Estimates from a network trained on simulations for possibly hypothetical materials (not calculations)

ML-r²SCAN+rVV10 run on monoclinic Ga3 H2 Rb2 Se5 Te1 in Pm, monoclinic, (20-1) surface plane finished: surface energy = 0.3 J/m2
ML-HSE06 + SOC run on SiGe (Ge fraction 0.3125)/SiSn (Sn fraction 0.0625) heterojunction on Si(110) (remark: this method failed a lab check) finished: electron barrier from the first layer into the second = -0.2 eV
ML-r²SCAN run on interface between crystalline W3TaC4 and a-ZrO2 (remark: a learned potential made the glass) finished: unrelaxed work of separation = 1.9 J/m²
ML-r²SCAN with HSE06 band edges run on Re3B on Si(110), with segregated Ga (remark: this method failed a lab check) finished: electron barrier = 0.5 eV
ML-r²SCAN run on interface between largely disordered CrTa and a-Al2O3 (remark: a learned potential made the glass) finished: unrelaxed work of separation = 3.6 J/m²
ML-r²SCAN run on Ti2V10Ga2Fe5Sb6 in P-4m2 finished: shear modulus = 72 GPa
ML-HSE06 + SOC run on GaAsSb (Sb fraction 0.75)/InGaP (In fraction 0.875) heterojunction on InP(001) (remark: this method failed a lab check) finished: hole barrier from the first layer into the second = 1.0 eV
ML-r²SCAN run on glassy Co42P17B31Mo10 (remark: a learned potential made the glass; the modulus is about 15% above a fully relaxed glass's) finished: Young's modulus = 202 GPa